MgAc2SiN4 in No. 152
functional: ML-r2SCANh
E_f: -1.4 eV/atom

Tl3K5S in No. 71
functional: ML-r2SCAN+rVV10
E_f: -0.5 eV/atom

CuPdPt in No. 194
functional: ML-r²SCAN
E_f: -0.1 eV/atom

SnGa2TiO6 in P1
functional: ML-r2SCAN+U
E_f: -2.3 eV/atom

TmLa2Si2 in No. 127
functional: ML-optB86b-vdW
E_f: -0.7 eV/atom

AgCa4Ba in No. 11
functional: ML-r²SCAN
E_f: -0.1 eV/atom

AuPd4Hf in No. 12
functional: ML-r²SCAN
E_f: -0.6 eV/atom

ULa2C3 in No. 12
functional: ML-HSE
E_f: -0.2 eV/atom

KPa8O13 in R-3
functional: ML-r²SCAN
E_f: -3.4 eV/atom

MoZnZrHfN in No. 164
functional: ML-r²SCAN
E_f: -0.8 eV/atom

Y3NpFe3IO14 in C2
functional: ML-r²SCAN
E_f: -2.5 eV/atom

RhGaPd3 in No. 2
functional: ML-r²SCAN
E_f: -0.3 eV/atom